Machine-learning estimates, not calculations

When N at a site normally held by O immediately neighbouring the Se-on-O substitution in rutile GeO2 (P42/mnm) is calculated with ML-HSE06, the fixed-charge binding energy for N_O(0) + Se_O(0) → N_O–Se_O(0) is 0.19 eV. When silver in place of one silicon atom paired with substitutional iron on the silicon sublattice in α-quartz SiO2 is calculated with estimated HSE06, the binding energy with the Fermi level at mid-gap is -0.38 eV. When the 1NN complex of the Ge-on-Ce substitution with the Si_Ce substitutional defect in fluorite CeO2 is calculated with ML-predicted HSE06 (remark: shallow levels aren't counted), the transition level for 0/-2 relative to the VBM is 3.07 eV. When As on C's site next to Cl on C's site in diamond is calculated with ML-estimated HSE06, the defect-pair binding energy for As_C(0) + Cl_C(-1) → As_C–Cl_C(-1) is 4.67 eV. When the Fe_Al-Mn_Al complex in wurtzite AlN (P63mc) is calculated with ML-HSE06 (remark: shallow levels aren't counted), the transition level above valence band (0/-1) is 2.24 eV. We ran estimated HSE06 on a P_Zn substitution next to a F atom at an interstitial site in wurtzite ZnO and found that its fixed-charge binding energy (q = +2) is 1.65 eV. We ran ML-HSE06 on a nearest-neighbor pair of a sodium interstitial and a Si_O substitution in Hf0.5Zr0.5O2 in hafnia's polar orthorhombic form, with Hf and Zr in alternate (001) planes and found that its stabilization energy of the pair in Si_O(+4) + Na_i(+1) → Si_O–Na_i(+5) is -0.28 eV. When Sr replacing an In atom paired with a missing O atom in InGaZnO4 (P2/m) (an ordered alloy) is calculated with ML-HSE06, the defect-pair binding energy for Sr_In(-1) + v_O(+2) → Sr_In–v_O(+1) is 0.89 eV. We ran ML-estimated r2SCAN on C on the P site paired with a P vacancy carrying total charge -2 in zinc-blende GaP and found that its migration barrier is 2.68 eV. We ran estimated HSE06 on an interstitial O atom immediately neighbouring one Hf atom in place of a host O atom in o-HfO2 (Pca21) (remark: shallow levels aren't counted) and found that its transition level above valence band (+2/0) is 3.73 eV. When Zn on Si's site next to interstitial vanadium (V, which isn't a vacancy) in diamond cubic Si (Fd-3m) is calculated with estimated HSE06, the binding energy Eb for Fermi energy at the valence band edge (energy released on pairing) is 1.64 eV. When vacancy-mediated As_Si (V_Si partner) in charge state -1 in 4H-SiC is calculated with ML-predicted r2SCAN, the migration barrier is 3.92 eV. We ran ML-estimated HSE06 on a nearest-neighbor pair of O replacing a Si atom and Na substituting for Si in Si2N2O (Cmc21) (remark: shallow levels aren't counted) and found that its ε(-1/-2) − E_V is 2.69 eV. When the C_B–V_B complex [0] in BAs (zinc-blende) is calculated with estimated r2SCAN, the hopping barrier for long-range diffusion is 3.76 eV. We ran ML-estimated HSE06 on a Li_In substitution paired with Mo replacing an In atom in bixbyite In2O3 (remark: shallow levels aren't counted) and found that its location of ε(+2/+1) above the valence band edge is 0.29 eV. When a nearest-neighbor pair of Sn replacing a Zr atom and a Fe_Zr substitution in zircon-type ZrSiO4 is calculated with ML-estimated HSE06, the binding energy (positive if they attract) (Fe_Zr(+1) + Sn_Zr(0) → Fe_Zr–Sn_Zr(+1)) is -0.05 eV. When the Ge_Ti-V_Ti pair in rock-salt TiC is calculated with ML-estimated r2SCAN, the activation energy for migration is 4.74 eV. When Y on Be's site next to interstitial Fe in bromellite (BeO) is calculated with ML-HSE06 (remark: shallow levels aren't counted), the +3/+2 thermodynamic level (from VBM) is 2.81 eV. We ran ML-estimated HSE06 on a nearest-neighbor pair of a K_i interstitial and a missing nitrogen atom in β-Si3N4 (remark: shallow levels aren't counted) and found that its thermodynamic charge transition level (+1/0) from the valence band is 1.93 eV. We ran estimated HSE06 on a nearest-neighbor pair of an Y atom occupying a Mo site and Ta substituting for Mo in 2H-MoS2 (P63/mmc) (remark: shallow levels aren't counted) and found that its -1/-2 level relative to the VBM is 0.42 eV. We ran estimated HSE06 on the 1NN complex of interstitial F with the S-on-O substitution in zircon-type HfSiO4 (remark: shallow levels aren't counted) and found that its E_C − ε(+1/-1) is 4.52 eV. We ran estimated HSE06 on Bi on Ge's site next to interstitial Co in germanium and found that its neutral binding energy is -0.09 eV. We ran ML-r2SCAN on Cl on the F site paired with a F vacancy, q = -1 in CaF2 (fluorite-type) and found that its migration energy is 2.97 eV. When Ti replacing a Cd atom beside a N_Te substitution in zinc-blende CdTe is calculated with estimated HSE06, the neutral complex dissociation energy is 1.39 eV.